Estimated by a model fitted to DFT

Q: What does ML-predicted HSE06 give for migration of interstitial Cr in Y3Al5O12 in Ia-3d (garnet, charge 0)?
A: The long-range migration barrier is 0.75 eV.

Q: What does ML-HSE06 give for Mo replacing an In atom next to a Si atom occupying an In site in bixbyite In2O3 (remark: shallow levels aren't counted)?
A: The ε(+4/+3) − E_V is 1.52 eV.

Task: estimate the ML-r2SCAN result for Co(i)^+3 in GaAs in F-43m (zinc-blende).
Answer: migration energy 1.14 eV

Q: What does surrogate HSE06 give for the Se_O-N_i pair in monoclinic HfO2?
A: The defect-pair binding energy for Se_O(+2) + N_i(+1) → Se_O–N_i(+3) is 0.64 eV.

Task: estimate the surrogate HSE06 result for an empty O lattice site with La on the Ti sublattice as its nearest neighbour in rutile TiO2.
Answer: binding energy (positive if they attract) (La_Ti(-1) + v_O(+1) → La_Ti–v_O(0)) 0.28 eV

Q: What does estimated HSE06 give for Mo occupying one La site and one Al atom in place of a host La atom side by side in A-La2O3?
A: The charge-neutral pair binding energy is 0.22 eV.

Task: estimate the ML-estimated HSE06 result for P on Si's site next to interstitial Cr in β-Si3N4 (remark: shallow levels aren't counted).
Answer: ε(+1/0) referenced to the valence band edge 2.78 eV

Q: What does ML-r2SCAN give for Cl_int^+3 in hafnon, HfSiO4?
A: The energy barrier for diffusion (excluding formation) is 1.16 eV.

Task: estimate the surrogate r2SCAN result for the interstitial Pd atom [0] in zircon, ZrSiO4.
Answer: migration barrier 0.12 eV

Q: What does ML-predicted HSE06 give for C at an interstitial site immediately neighbouring a single Si atom replacing Y in bixbyite Y2O3?
A: The defect-pair binding energy for Si_Y(+1) + C_i(-2) → Si_Y–C_i(-1) is 2.32 eV.

Task: estimate the estimated r2SCAN result for arsenic migration by the vacancy mechanism in SiC in P63mc (4H, on C's site, paired with a vacancy of C, charge -2).
Answer: migration barrier 3.44 eV

Q: What does ML-predicted HSE06 give for a complex of a Na atom occupying an Al site and Y in place of one Al atom in wurtzite AlN?
A: The E_B (neutral) is 0.21 eV.

Q: What does estimated HSE06 give for Hf on Al's site next to Ta on Al's site in theta-Al2O3 (remark: shallow levels aren't counted)?
A: The transition level above valence band (-1/-2) is 6.53 eV.

Task: estimate the ML-predicted HSE06 result for La on Sc's site next to interstitial H in C-type Sc2O3.
Answer: binding energy of the +1 complex 0.08 eV

Q: What does ML-predicted HSE06 give for a nearest-neighbor pair of a Na atom occupying a Cd site and a N atom occupying a Te site in zinc-blende CdTe in F-43m?
A: The energy released by the reaction N_Te(-1) + Na_Cd(-1) → N_Te–Na_Cd(-2) is 0.13 eV.

Task: estimate the ML-predicted HSE06 result for interstitial vanadium neighboring a Cl-for-N substitution in h-BN.
Answer: E<sub>b</sub> ((Cl<sub>N</sub>–vanadium<sub>i</sub>)<sup>+2</sup> formed from Cl<sub>N</sub><sup>+1</sup> + vanadium<sub>i</sub><sup>+1</sup>, isolated defects minus complex) 0.2 eV

Task: estimate the estimated HSE06 result for Ge on Ga's site next to interstitial Cu in β-Ga2O3.
Answer: pair binding energy at total charge 0 0.73 eV

Task: estimate the estimated HSE06 result for Re on Ga's site next to S on N's site in wurtzite GaN in P63mc.
Answer: binding energy (positive if they attract) (between neutral defects) 1.19 eV

Q: What does ML-r2SCAN give for interstitial As in the +3 charge state in WSe2 in P63/mmc (bulk 2H)?
A: The migration barrier is 1.48 eV.

Task: estimate the estimated HSE06 result for interstitial H next to interstitial Ni in zinc-blende GaP in F-43m (remark: shallow levels aren't counted).
Answer: (+1/-1) level measured from the valence band maximum 1.22 eV

Task: estimate the ML-HSE06 result for the nearest-neighbour configuration of Al substituting for Zn and the Ca-on-In substitution in InGaZnO4 in P2/m (an ordered alloy).
Answer: Fermi-level-dependent binding energy at mid-gap 0.37 eV

Q: What does estimated HSE06 give for a nearest-neighbor pair of zinc on the titanium site and sulfur on the oxygen site in antiferrodistortive SrTiO3?
A: The binding energy of the neutral pair is 2.26 eV.

Task: estimate the estimated HSE06 result for the nearest-neighbour pair of substitutional F on the Si site and Ge on the Si sublattice in Si-I.
Answer: binding energy, neutral complex from neutral partners 0.49 eV

Q: What does ML-predicted HSE06 give for Lu at a site normally held by Zn with the Cu interstitial as its nearest neighbour in zinc-blende ZnSe (remark: shallow levels aren't counted)?
A: The position of the +2/0 level above the VBM is 1.85 eV.